Ge2 Hg6 O7 (room temperature) — ML-estimated refractive index: 2.08